Rough figures, taken from calculations and perturbed at random.

For the transition level below conduction band (+1/0) of a Ni interstitial defect neighboring substitutional Bi (Ni_i–Bi_Si) in Si, approximate hybrid DFT (HSE06) yields -0.13 eV.
With the approximate hybrid DFT (HSE06) functional, the metastable transition level below conduction band (+2/+1) for antisite Si on the N sublattice neighboring C substituting for N (Si_N–C_N) in β-Si3N4 (remark: the host may rearrange around C_N–Si_N(+2)) works out to 4.4 eV.
Q: What is the approximate hybrid DFT (HSE06) binding energy (positive if they attract) (between neutral defects) for antisite Zn on the Ga sublattice neighboring antisite Zn on the Ga sublattice (Zn_Ga–Zn_Ga) in Ga1 In1 O4 Zn1 (P2/m, No. 10, atomically ordered alloy)? A: 0.2 eV.
[approximate hybrid DFT (HSE06)] The binding energy (positive if they attract) (Y_Al(0) + Zr_Al(-1) → Y_Al–Zr_Al(-1)) for Y on Al's site next to Zr on Al's site in wurtzite AlN (P63mc) is 0.86 eV.
As for NiAl(110) on Ca-ended CaTiO3(010) (orthorhombic perovskite structure) (remark: this method failed a lab check: a work of adhesion's change between two substrates), the work of separation with approximate r2SCAN+rVV10 comes out at about 1.19 J/m².
The value we adopt for the approximate DFT (r2SCAN) transition level above valence band (-2/-3) of N on O's site next to a vacancy of O in hexagonal La2O3 (P-3m1) (remark: a level of N_O–v_O may be missing) is about 4.4 eV.
The value we adopt for the approximate DFT (r2SCAN) unrelaxed work of separation of the amorphous SiO2–Sc interface (remark: a learned potential made the glass) is about 3.71 J/m².
Within the approximate DFT (r2SCAN) approximation, the energy relative to the main interface site (in place of Si, in the first atomic layer of Si) for the Si0.75Ge0.25/Si(001) heterostructure with an interfacial Ge or Si atom replaced by Bi (2D concentration of 1.69×10¹⁴ atoms per cm²) (remark: the alloy is an ordered stand-in) takes the value 0.1 eV.
Note on Cmcm ScGe (001) on a R-3c AlF3 (01-12) substrate (remark: this method failed a lab check: a barrier's change between two metals on one substrate): hole barrier with approximate r2SCAN+rVV10 with HSE06 band edges is about 8.19 eV.
In the case of In0.5625Al0.25Ga0.1875As/In0.3125Ga0.6875As0.4375Sb0.5625 grown on GaSb(001), the electron barrier from the first layer into the second from approximate HSE06 with spin–orbit coupling is -0.15 eV.
The approximate PBE0 functional places the transition level above valence band (+2/+1) for Si on Al's site next to Ti on Al's site in α-Al2O3 (R-3c) at about 4.1 eV.
For a solid solution of lithium in ruthenium at a temperature of 700 K, we find the approximate DFT (r2SCAN) free energy of segregation to grain boundaries to be -0.41 eV.
Checked the approximate hybrid DFT (HSE06) transition level above valence band (-2/-4) for Ca substituting for Hf neighboring Ca substituting for Hf (Ca_Hf–Ca_Hf) in m-HfO2 (remark: the host may rearrange around Ca_Hf–Ca_Hf(-2)) and got about 1.88 eV.
